Estimated by a model fitted to DFT

Task: estimate the ML-predicted r²SCAN+rVV10 result for P6$_3$/mmc MoS$_2$(0001) grown on Fm$\bar{3}$m CaS(100).
Answer: work of separation per unit area 0.33 J/m²

Task: estimate the ML-predicted r²SCAN+rVV10 result for Fm$\bar{3}$m Pt(110) grown on Pm$\bar{3}$m YMg(100).
Answer: work of separation per unit area 5.49 J/m²

Q: What does ML-predicted r²SCAN+rVV10 give for Fm$\bar{3}$m ThGe(100) grown on Fm$\bar{3}$m Pt(111)?
A: The work of separation per unit area is 3.9 J/m².

Q: What does ML-predicted r²SCAN+rVV10 give for Ca(001)/Nb$_2$O$_5$(100) (remark: this method failed a lab check: a work of adhesion's change between two substrates)?
A: The interface separation energy is 2.65 J/m².

Task: estimate the ML-predicted r²SCAN+rVV10 result for P$\bar{6}$2m TaN(10$\bar{1}$0) grown on Pm$\bar{3}$m BaMoO$_3$(111).
Answer: work of separation per unit area 4.53 J/m²

Task: estimate the ML-predicted r²SCAN+rVV10 result for Ga(010) on TiC(001) (rock salt structure) (remark: this method has passed no lab check, and failed one on pairs that react).
Answer: interface separation energy 1.84 J/m²

Task: estimate the ML-predicted r²SCAN+rVV10 result for P4/mmm TaRu(111) grown on F$\bar{4}$3m BeTe(110) (remark: this method failed a lab check: work of separation).
Answer: work of separation per unit area 2.14 J/m²

Q: What does ML-predicted r²SCAN+rVV10 give for Pm$\bar{3}$m ScPd$_3$(110) grown on P6$_3$/mmc Ti$_3$AlC$_2$(0001)?
A: The work of separation per unit area is 4.35 J/m².

Q: What does ML-predicted r²SCAN+rVV10 give for Pm-3n V3Sb(110) on Fm-3m BaO(100) (remark: this method failed a lab check: work of separation)?
A: The work of separation per unit area is 1.93 J/m².

Task: estimate the ML-predicted r²SCAN+rVV10 result for Fm-3m YB12(110) on I4/m Nb5Te4(100).
Answer: work of separation per unit area 1.16 J/m²

Task: estimate the ML-predicted r²SCAN+rVV10 result for Pm-3m HfRu(100) on P213 RhSi(100).
Answer: work of separation per unit area 4.43 J/m²

Task: estimate the ML-predicted r²SCAN+rVV10 result for Pm$\bar{3}$m SrTl(111) grown on C2/m Pt$_3$Si(11$\bar{1}$).
Answer: work of separation per unit area 2.56 J/m²

Task: estimate the ML-predicted r²SCAN+rVV10 result for F$\bar{4}$3m SiGe(110) grown on P4$_2$/mnm SnO$_2$(110).
Answer: work of separation per unit area 2.23 J/m²

Q: What does ML-predicted r²SCAN+rVV10 give for P6$_3$/mmc PdTe(10$\bar{1}$0) grown on Cmcm YGe(111)?
A: The work of separation per unit area is 1.55 J/m².

Q: What does ML-predicted r²SCAN+rVV10 give for CoAl(110)/OsB$_2$(210) (remark: this method has passed no lab check, and failed one on pairs that react)?
A: The interface separation energy is 3.57 J/m².

Task: estimate the ML-predicted r²SCAN+rVV10 result for Au(001) on YF3(001) (β-YF3 structure) (remark: this method failed a lab check: a work of adhesion's change between two substrates).
Answer: interface separation energy 0.56 J/m²